Estimated by a model fitted to DFT

Formula	Space group	Case	Functional	Result
GaP	F-43m	migration of interstitial Co, zinc-blende, charge +2	surrogate r2SCAN	activation energy for migration 0.66 eV
GaSb	F-43m	Si migration by the vacancy mechanism, zinc-blende, on Ga's site, paired with a vacancy of Ga, charge +2	ML-predicted HSE06	activation energy for migration 2.04 eV
InGaAs2	P-4m2	interstitial B diffusion, ordered zinc-blende, charge -1	ML-predicted r2SCAN	hopping barrier for long-range diffusion 0.96 eV
ZnTe	F-43m	migration of interstitial Ge, zinc-blende, charge +4	ML-predicted HSE06	migration barrier 1.58 eV
Al2O3	-	Ta interstitial, q = +3, corundum	estimated r2SCAN	long-range migration barrier 3.35 eV
tetragonal ZrO2	-	Sb atom at an interstitial site in charge state +1	estimated r2SCAN	migration barrier 1.22 eV
hcp cobalt	P6_3/mmc, No. 194	vacancy-mediated vanadium diffusion on the Co sublattice	estimated r²SCAN	migration barrier 0.78 eV
SiC	P63mc	As migration by the interstitial mechanism, 4H, charge +3	ML-estimated r2SCAN	hopping barrier for long-range diffusion 2.62 eV
wurtzite ZnO	-	interstitial C atoms carrying total charge 0	surrogate r2SCAN	diffusion barrier 1.42 eV
SnO2	-	+6 state of Mo interstitial, rutile	estimated HSE06	rate-limiting migration barrier 1.33 eV
LiTaO3	R3c	Ga migration by the interstitial mechanism, rhombohedral, charge +1	ML-predicted r2SCAN	migration barrier 1.23 eV
polar orthorhombic HfO2	-	N interstitial carrying total charge -3	surrogate HSE06	hopping barrier for long-range diffusion 1.32 eV
BN	F-43m	Au in interstitial configuration carrying total charge +1, zinc-blende	estimated r2SCAN	migration barrier 1.23 eV
Ga2O3	-	-3 state of Sb substituting Ga and migrating via a Ga vacancy, β-phase	ML-estimated r2SCAN	diffusion barrier 2.56 eV
Sc2O3	-	Ta_i, q = +3, bixbyite	ML-r2SCAN	migration energy 2.34 eV
WSe2	P63/mmc	Zr on interstitial sites in charge state +1, bulk 2H	surrogate r2SCAN	migration barrier 1.79 eV